Surrogate-model predictions for known or invented materials (not first-principles results).

Calculations on NaZn2GeF9 (space group R-3) with ML-r2SCAN meta-GGA yield a lattice vibrational free energy at 50 K of 53 meV atom⁻¹.
Calculations on Mn₃Al (space group I4/mmm, no. 139) with ML-r2SCAN meta-GGA yield an unscreened free-carrier plasma energy ħω_p of 3.6 eV.
Calculations on O3Cu4 (space group I4/mmm) with ML-r2SCAN meta-GGA yield an inverse volume compressibility of 127 GPa.
Calculations on La3CoInS7 (space group P63) with ML-r2SCAN meta-GGA yield a mh* (ab plane) of 9 m_0.
With ML-r2SCAN meta-GGA, we obtain for BaNa2Ca3Re2O12 (space group Pm) a c-axis electron effective mass of 1.9 m_0.
With ML-r2SCAN with HSE06 band edges, we obtain for Ge on S's site in MgMo3S4 (space group P-1) (remark: further charges may be stable) a charge-state transition level (+/0) under the CBM of 1.3 eV.
Calculations on GdMn2Ag2O6 (space group P4/m) with ML-r2SCAN meta-GGA yield a lattice vibrational free energy at 200 K of 43 meV atom⁻¹.
With ML-r2SCAN meta-GGA, we obtain for V_O[0] in LaYMgO₄ (space group P4₁22, no. 91) (under oxygen-rich conditions) a change in total magnetic moment of 0.0 μB.